# Properties predicted by machine learning

K2AgTaO4 (space group I-4, tetragonal); ML-r2SCAN; conduction-band effective mass parallel to the ab plane: 0.61 m_e
GaSc2LaO6 (space group R3, rhombohedral); ML-r²SCAN+U; conduction-band effective mass parallel to the ab plane: 2.60 m_e
fresnoite-type Sr2TiSi2O8; ML-r2SCAN; conduction-band effective mass parallel to the ab plane: 7.3 m_e
RbCdScI6 (space group P-31c, trigonal); ML-r²SCAN+rVV10; conduction-band effective mass parallel to the ab plane: 2.60 m_e
TlKSn2Br6 (space group R3, rhombohedral); ML-r²SCAN+rVV10; conduction-band effective mass parallel to the ab plane: 1.13 m_e
Ba2MnSe2F2 (space group P-4m2, tetragonal); ML-r2SCAN; conduction-band effective mass parallel to the ab plane: 0.59 m_e
Cs2C2Ge2O7 (space group P-3m1); ML-r2SCAN; conduction-band effective mass parallel to the ab plane: 0.76 m_e
Zr2Pd2InAs (space group I-42d, tetragonal); ML-r2SCAN; conduction-band effective mass parallel to the ab plane: 0.59 m_e